Estimates, from a fitted model

Columns: ML-estimated formation enthalpy per atom [eV/atom]; ML-estimated bulk modulus [GPa]
OsS3: -0.43 70
Al3Eu: -0.35 60
Zr2SbTeI9: -0.79 13
Ga2Hf3: -0.49 130
SnIn2Te4: -0.36 26
InSb3: -0.06 41
Ga17N3Sm2: -0.34 78
Li2SSe4: -0.61 21
CdEu4Ge4O17Si: -2.70 130
Fe2O5Si: -2.21 160
F-43m Li8SiTe6: -0.95 24
P63cm As2Co5: -0.16 150
O3TbYb: -3.82 150
BaO3Tc: -2.46 150
CoF6Rb3: -2.73 37
Al8C9Sn3: -0.02 140
Gd0.4Dy1.6O3: -3.87 150
Pm-3m CoRhTi2: -0.60 170
Ga6Pb5: 0.03 44
LiSn4: -0.17 43
Zn2PtC0.4O3.6: -1.37 140
MoO5Se: -1.46 34
As2O6Sr: -2.05 110
Co2O3: -1.27 240